# A fitted model's guesses for known or invented materials

Formula; Theory; Remark; Result
interface of In0.375Ga0.625P0.125Sb0.875 with In0.875Ga0.125P, coherently strained to (001)-oriented In0.8125Al0.1875As; ML-HSE06+SOC; this method failed a lab check; valence band offset of In0.375Ga0.625P0.125Sb0.875 with respect to In0.875Ga0.125P 0.98 eV
interface of InAs with Hg0.3125Zn0.6875S0.6875Se0.3125, coherently strained to (001)-oriented GaAs; ML-HSE06+SOC; this method failed a lab check; valence band offset of InAs with respect to Hg0.3125Zn0.6875S0.6875Se0.3125 1.22 eV
interface of In0.9375Ga0.0625As0.3125P0.6875 with In0.375Ga0.625As, coherently strained to (001)-oriented GaAs; ML-HSE06+SOC; this method failed a lab check; valence band offset of In0.9375Ga0.0625As0.3125P0.6875 with respect to In0.375Ga0.625As -0.23 eV
Si0.625Ge0.375/CdS0.125Se0.875 on Si0.25Ge0.75(110); ML-HSE06+SOC; this method failed a lab check; valence band offset of Si0.625Ge0.375 with respect to CdS0.125Se0.875 0.68 eV
interface of InP with Al0.25Ga0.75As0.75Sb0.25, coherently strained to (001)-oriented AlAs; ML-HSE06+SOC; this method failed a lab check; valence band offset of InP with respect to Al0.25Ga0.75As0.75Sb0.25 -0.55 eV
Ge/Si0.71875Pd0.28125 on Si0.75Ge0.25(001); ML-HSE06+SOC; this method failed a lab check; valence band offset of Ge with respect to Si0.71875Pd0.28125 0.76 eV
interface of In0.5Ga0.5Sb with In0.375Al0.625Sb, coherently strained to (001)-oriented InAs; ML-HSE06+SOC; this method failed a lab check; valence band offset of In0.5Ga0.5Sb with respect to In0.375Al0.625Sb 0.30 eV
AlSb/AlAs0.125Sb0.875 on InAs(110); ML-HSE06+SOC; this method failed a lab check; valence band offset of AlSb with respect to AlAs0.125Sb0.875 0.10 eV
interface of InAs0.3125Sb0.6875 with ZnTe, coherently strained to (001)-oriented ZnTe; ML-HSE06+SOC; this method failed a lab check; valence band offset of InAs0.3125Sb0.6875 with respect to ZnTe 0.80 eV
interface of InP with GaAs0.5625Sb0.4375, coherently strained to (001)-oriented In0.05Ga0.95As; ML-HSE06+SOC; this method failed a lab check; valence band offset of InP with respect to GaAs0.5625Sb0.4375 -0.85 eV
Al0.1875Ga0.8125As/Al0.625Ga0.375As0.5625Sb0.4375 on AlAs0.3125Sb0.6875(001); ML-HSE06+SOC; this method failed a lab check; valence band offset of Al0.1875Ga0.8125As with respect to Al0.625Ga0.375As0.5625Sb0.4375 0.05 eV
interface of In0.5625Ga0.4375As with In0.125Al0.8125Ga0.0625As0.6875Sb0.3125, coherently strained to (001)-oriented GaAs; ML-HSE06+SOC; this method failed a lab check; valence band offset of In0.5625Ga0.4375As with respect to In0.125Al0.8125Ga0.0625As0.6875Sb0.3125 0.03 eV
interface of In0.1875Al0.6875Ga0.125N with In0.25Al0.75N, coherently strained to (10−10)-oriented AlN; ML-HSE06+SOC; this method failed a lab check; valence band offset of In0.1875Al0.6875Ga0.125N with respect to In0.25Al0.75N -0.12 eV
interface of InAs with Al0.5625Ga0.4375Sb, coherently strained to (110)-oriented GaSb; ML-HSE06+SOC; this method failed a lab check; valence band offset of InAs with respect to Al0.5625Ga0.4375Sb -0.40 eV
interface of Al0.5Ga0.5N with In0.25Al0.6875Ga0.0625N, coherently strained to (10−10)-oriented AlN; ML-HSE06+SOC; this method failed a lab check; valence band offset of Al0.5Ga0.5N with respect to In0.25Al0.6875Ga0.0625N -0.29 eV
In0.3125Al0.375Ga0.3125As/Al0.625Ga0.375As0.625P0.375 on GaAs0.75Sb0.25(110); ML-HSE06+SOC; this method failed a lab check; valence band offset of In0.3125Al0.375Ga0.3125As with respect to Al0.625Ga0.375As0.625P0.375 0.22 eV
interface of MgSe with In0.3125Al0.6875As, coherently strained to (001)-oriented GaAs; ML-HSE06+SOC; this method failed a lab check; valence band offset of MgSe with respect to In0.3125Al0.6875As -1.64 eV
interface of GaAs0.0625Sb0.9375 with InP0.3125Sb0.6875, coherently strained to (001)-oriented InP; ML-HSE06+SOC; this method failed a lab check; valence band offset of GaAs0.0625Sb0.9375 with respect to InP0.3125Sb0.6875 -0.02 eV
interface of InAs0.0625Sb0.9375 with In0.8125Ga0.1875As0.375P0.625, coherently strained to (001)-oriented Al0.25Ga0.75Sb; ML-HSE06+SOC; this method failed a lab check; valence band offset of InAs0.0625Sb0.9375 with respect to In0.8125Ga0.1875As0.375P0.625 0.88 eV
interface of In0.0625Ga0.9375Sb with In0.3125Ga0.6875As0.25Sb0.75, coherently strained to (001)-oriented In0.0625Al0.9375Sb; ML-HSE06+SOC; this method failed a lab check; valence band offset of In0.0625Ga0.9375Sb with respect to In0.3125Ga0.6875As0.25Sb0.75 0.08 eV
In0.5Al0.5Sb/AlSb on InAs(110); ML-HSE06+SOC; this method failed a lab check; valence band offset of In0.5Al0.5Sb with respect to AlSb 0.38 eV
MgS/Hg0.125Cd0.875S on InP(110); ML-HSE06+SOC; this method failed a lab check; valence band offset of MgS with respect to Hg0.125Cd0.875S -0.80 eV
interface of Al0.5Ga0.5As0.9375P0.0625 with Hg0.0625Mg0.9375S, coherently strained to (001)-oriented ZnSe; ML-HSE06+SOC; this method failed a lab check; valence band offset of Al0.5Ga0.5As0.9375P0.0625 with respect to Hg0.0625Mg0.9375S 2.08 eV
interface of In0.3125Al0.6875As0.6875P0.3125 with In0.375Al0.5Ga0.125As, coherently strained to (001)-oriented GaAs; ML-HSE06+SOC; this method failed a lab check; valence band offset of In0.3125Al0.6875As0.6875P0.3125 with respect to In0.375Al0.5Ga0.125As -0.28 eV
interface of In0.4375Ga0.5625As with Al0.125In0.875As, coherently strained to (110)-oriented GaAs; ML-HSE06+SOC; this method failed a lab check; valence band offset of In0.4375Ga0.5625As with respect to Al0.125In0.875As -0.10 eV
Ge/AlN on Ge(110); ML-HSE06+SOC; this method failed a lab check; valence band offset of Ge with respect to AlN 2.21 eV
interface of In0.5625Al0.4375P with Ge, coherently strained to (001)-oriented GaAs; ML-HSE06+SOC; this method failed a lab check; valence band offset of In0.5625Al0.4375P with respect to Ge -1.24 eV
interface of In0.3125Ga0.6875As0.3125Sb0.6875 with Al0.3125Ga0.6875Sb, coherently strained to (001)-oriented InP0.5625Sb0.4375; ML-HSE06+SOC; this method failed a lab check; valence band offset of In0.3125Ga0.6875As0.3125Sb0.6875 with respect to Al0.3125Ga0.6875Sb 0.05 eV
interface of Al0.8125Ga0.1875As with GaAs0.9375P0.0625, coherently strained to (001)-oriented GaAs0.5625P0.4375; ML-HSE06+SOC; this method failed a lab check; valence band offset of Al0.8125Ga0.1875As with respect to GaAs0.9375P0.0625 -0.45 eV
interface of In0.5625Ga0.4375As with In0.0625Al0.5625Ga0.375As0.4375Sb0.5625, coherently strained to (001)-oriented InP; ML-HSE06+SOC; this method failed a lab check; valence band offset of In0.5625Ga0.4375As with respect to In0.0625Al0.5625Ga0.375As0.4375Sb0.5625 -0.23 eV
interface of In0.25Al0.75As0.1875P0.8125 with Ge, coherently strained to (001)-oriented GaAs; ML-HSE06+SOC; this method failed a lab check; valence band offset of In0.25Al0.75As0.1875P0.8125 with respect to Ge -1.35 eV
AlSb/In0.25Al0.75As0.1875Sb0.8125 on In0.875Al0.125As(001); ML-HSE06+SOC; this method failed a lab check; valence band offset of AlSb with respect to In0.25Al0.75As0.1875Sb0.8125 -0.05 eV